Machine-learning estimates, not calculations

## hafnon, HfSiO4, nearest-neighbour configuration of Mg occupying one Si site and C substituting for O
estimated HSE06 results
remark: shallow levels aren't counted
transition level below conduction band (+1/0): 3.97 eV

## Y2O3 [Ia-3], N interstitial in charge state -1, bixbyite
ML-estimated r2SCAN results
activation energy for migration: 1.55 eV

## cubic InP [F-43m], Si_P-Sn_In complex
surrogate HSE06 results
energy gain upon Si_P(-1) + Sn_In(+1) → Si_P–Sn_In(0): 0.6 eV

## 2H-AlN, O at an interstitial site adjacent to substitutional Ga on the Al site
surrogate HSE06 results
binding energy (positive if they attract) (Fermi level at mid-gap): -0.04 eV